Machine-learning estimates, not calculations

beta-Ga2O3, S_O substitution beside rhenium at a gallium site; ML-estimated HSE06; energy lowering upon pairing, Re_Ga(+2) + S_O(+2) → Re_Ga–S_O(+4): -0.81 eV
diamond-cubic germanium, interstitial vanadium atom complexed with Cl on a lattice site; ML-predicted HSE06; complex binding energy for Cl_Ge^{0} + vanadium_i^{0} -> (Cl_Ge–vanadium_i)^{0} (energy released on pairing): 1.91 eV
bixbyite In2O3, complex of a Ca atom occupying an In site and Si at an In site; estimated HSE06 (remark: shallow levels aren't counted); transition level above valence band (+1/0): 0.7 eV
SiC, substitutional Cl on the Si sublattice diffusing with a Si vacancy, q = +1, 3C; surrogate HSE06; migration barrier: 5.79 eV
m-ZrO2, W atom occupying a Zr site paired with interstitial Be; estimated HSE06; fixed-charge binding energy (q = +2): 0.34 eV
C in Fd-3m, first-neighbour pair formed by the H_i defect and the P-on-C substitution; ML-estimated HSE06; binding energy (positive if they attract) (between neutral defects): 2.38 eV
α-Al2O3 in R-3c, Fe in place of one Al atom paired with Ge at an Al site; ML-predicted HSE06 (remark: shallow levels aren't counted); -2/-3 level relative to the VBM: 7.68 eV
HfSiO4 in I41/amd, nearest-neighbor pair of Zn replacing a Hf atom and substitutional Ta on the Si sublattice; ML-HSE06; binding energy (positive if they attract) (Ta_Si(+1) + Zn_Hf(0) → Ta_Si–Zn_Hf(+1)): 0.63 eV